Estimates from a network trained on simulations for known or invented materials (not first-principles results).

Calculations on cubic Ir(111) on orthorhombic Rb$_{2}$PtS$_{2}$(011) with ML-r2SCAN+rVV10 with HSE06 band edges (remark: this method failed a lab check) yield an electron barrier height of 1.33 eV.

With ML-r2SCAN+rVV10 with HSE06 band edges, we obtain for P6/mmm YB2(10-10) on P41212 TeO2(101) (remark: this method failed a lab check) an electron barrier height of 1.49 eV.